| compound | space group | case | theory | work function [eV] |
|---|---|---|---|---|
| TaCrIn2(211) surface | Fm-3m | - | ML-r2SCAN meta-GGA | 4.2 |
| TiCoIn(30-32) surface | P-62m | - | ML-r2SCAN meta-GGA | 4.2 |
| Sc3InN | Pm-3m | (110) surface | ML-r2SCAN meta-GGA | 2.8 |
| CuIr3(10-13) surface | P6_3/mmc | - | ML-r2SCAN meta-GGA | 5.2 |
| SrLa4Pb2GeBi(120) surface | C2/m | - | ML-r2SCAN meta-GGA | 3.2 |
| Y4TaN5(310) surface | I4/m | - | ML-DFT (PBEsol) | 1.8 |
| Bi2CrS4(10-1) surface | P2_1/m | - | ML-r2SCAN+rVV10 | 4.4 |
| ErGaGe(10-13) surface | P6_3/mmc | - | ML-DFT (PBEsol) | 4.0 |